# Surrogate-model predictions for known or invented materials

FCu4TiBP2O8(OCu) in P21/c by ML-r2SCAN+U => splitting between the lowest CB and the next like-spin CB 0.03 eV
Zr4MnSnO10 in C2/c by ML-r2SCAN+rVV10 => splitting between the lowest CB and the next like-spin CB 0.11 eV
Li2CeMnBr8 in P2/m by ML-r2SCAN+U+rVV10 => splitting between the lowest CB and the next like-spin CB 0.05 eV
Ba2CuO2F2 in I4/mmm by ML-DFT (r2SCAN) => splitting between the lowest CB and the next like-spin CB 3.27 eV
Li2MnVF6 in R3 by ML-r2SCAN+U => splitting between the lowest CB and the next like-spin CB 1.62 eV
MoPuO5 in C2/c by ML-DFT (r2SCAN) => splitting between the lowest CB and the next like-spin CB 0.08 eV
Ba2Zr3VF20 in P1 by ML-DFT (r2SCAN) => splitting between the lowest CB and the next like-spin CB 0.20 eV
MnHfF6 in R-3 by ML-r2SCAN+U => splitting between the lowest CB and the next like-spin CB 0.27 eV
RbNa6IrO6 in R-3m by ML-DFT (r2SCAN) => splitting between the lowest CB and the next like-spin CB 0.01 eV
NaNiF4 in P21/c by ML-r2SCAN+U => splitting between the lowest CB and the next like-spin CB 0.01 eV
ScIn2PuCl6 in R3 by ML-r2SCAN+rVV10 => splitting between the lowest CB and the next like-spin CB 0.03 eV
MgMn2(TaO4)2F2 in P1 by ML-r2SCAN+U => splitting between the lowest CB and the next like-spin CB 0.57 eV
Cs3Sr2PuO6 in C2/m by ML-DFT (r2SCAN) => splitting between the lowest CB and the next like-spin CB 0.03 eV
InCrTe3 in Pnma by ML-DFT (r2SCAN) => splitting between the lowest CB and the next like-spin CB 0.00 eV
LiNi2P3S10 in P21/m by ML-r2SCAN+U => splitting between the lowest CB and the next like-spin CB 0.01 eV
Cs2CeUIn2SbSe6 in Imm2 by ML-r2SCAN+rVV10 => splitting between the lowest CB and the next like-spin CB 0.02 eV
Zn2HfIrO6 in P1 by ML-r2SCAN+U => splitting between the lowest CB and the next like-spin CB 1.81 eV
MgVO4 in Cmmm by ML-r2SCAN+U => splitting between the lowest CB and the next like-spin CB 0.36 eV
NiTe2O5 in F222 by ML-r2SCAN+U => splitting between the lowest CB and the next like-spin CB 0.04 eV
Mg3Mn9Cr4O28 in C2221 by ML-r2SCAN+U => splitting between the lowest CB and the next like-spin CB 0.04 eV
Mg2GdRuS6 in Fm-3m by ML-DFT (r2SCAN) => splitting between the lowest CB and the next like-spin CB 0.24 eV
RbLi6IrO6 in R-3m by ML-DFT (r2SCAN) => splitting between the lowest CB and the next like-spin CB 0.02 eV
CrSn(BO3)2 in F-43m by ML-r2SCAN+U => splitting between the lowest CB and the next like-spin CB 1.28 eV
Rb2UNp2Se6 in C2/m by ML-r2SCAN+rVV10 => splitting between the lowest CB and the next like-spin CB 0.13 eV